Crystal	Theory	Remark	Work of separation W_sep [J/m^2]
CdTe(110) grown on YAlO3(100)	ML-r2SCAN+rVV10	this method failed a lab check	0.51
Pm-3m BaMoO3(111) on Fm-3m CsH(100)	ML-r2SCAN+rVV10	this method failed a lab check	1.34
ThSe(100) grown on InGaAs2(001) [zincblende (100)]	ML-r2SCAN+rVV10	this method failed a lab check	1.35
TaMoN(001) grown on SiTe2(0001)	ML-r2SCAN+rVV10	this method failed a lab check	1.26
Cu(100) grown on Ta2C(01-11)	ML-r2SCAN+rVV10	this method failed a lab check	3.49
Pd(111) grown on HoNiSb(110)	ML-r2SCAN+rVV10	this method failed a lab check	3.38
Rb3AuO(110) grown on TiO2(100) [P42/mnm]	ML-r2SCAN+rVV10	this method failed a lab check	0.57
cubic CuI(110) grown on NbP(001)	ML-r2SCAN+rVV10	this method failed a lab check	2.07
NbSe3(001) grown on Gd2Ti2O7(110)	ML-r2SCAN+rVV10	this method failed a lab check	0.47
GeS(100) grown on MoSi2(101)	ML-r2SCAN+rVV10	this method failed a lab check	1.02
SrPd2(111) grown on ZnO(0001)A	ML-r2SCAN+rVV10	this method failed a lab check	2.45
Fm-3m Rb2S(111) on R-3m Ba3V2O8(01-12)	ML-r2SCAN+rVV10	this method failed a lab check	0.43
Ibam SiSe2(010) on C2/m BiS2(10-1)	ML-r2SCAN+rVV10	this method failed a lab check	0.26
P-6m2 LiPd(10-10) on P63/mmc PtSn(10-11)	ML-r2SCAN+rVV10	this method failed a lab check	2.88
P-3m1 CaMg2As2(0001) on R-3m SrSn2As2(0001)	ML-r2SCAN+rVV10	this method failed a lab check	0.54
MoC(10-10) grown on Ge(100), lattice match 3	ML-r2SCAN+rVV10	this method failed a lab check	2.46